Surrogate-model predictions

[ML-r2SCAN+rVV10] FePt(001) on top of LaRh2(100) (remark: this method failed a lab check): work of interfacial separation = 4.1 J m⁻²